{"compound": "Bi in Rh at 400 K", "method": "ML-r2SCAN", "grain boundary segregation free energy [eV]": -1.0}